Machine-learning estimates, not calculations

| compound | system | theory | remark | result |
|---|---|---|---|---|
| cubic BN | V_B-F_i complex | estimated HSE06 | shallow levels aren't counted | -2/-3 level, VBM-referenced 4.51 eV |
| Hf0.5Zr0.5O2 in hafnia's polar orthorhombic form, with Hf and Zr in alternate (001) planes | W at a Hf site next to an O vacancy | ML-predicted HSE06 | shallow levels aren't counted | transition level above valence band (+4/+3) 2.84 eV |